Learned estimates of DFT results for real and hypothetical materials

crystal; theory; electron barrier [eV]
lead tungstate (001)–bismuth(0001) interface; ML-r2SCAN+rVV10 with HSE06 band edges; 1.10
Pd(111) on Si3N4(0001) (β-silicon nitride structure); ML-r2SCAN+rVV10 with HSE06 band edges; 4.22
magnesium oxide (001)–ruthenium aluminide (110) interface; ML-r2SCAN+rVV10 with HSE06 band edges; 3.46
Ir(001) on YF3(001) (β-YF3 structure); ML-r2SCAN+rVV10 with HSE06 band edges; 4.98
yttrium tantalate (−111)–platinum(111) interface; ML-r2SCAN+rVV10 with HSE06 band edges; 2.65
Au(001) on Na2O(111) (antifluorite structure); ML-r2SCAN+rVV10 with HSE06 band edges; 2.60
lanthanum indate (100)–nickel monoaluminide (110) interface; ML-r2SCAN+rVV10 with HSE06 band edges; 1.23
scandium oxide (110)–titanium aluminide (101) interface; ML-r2SCAN+rVV10 with HSE06 band edges; 1.42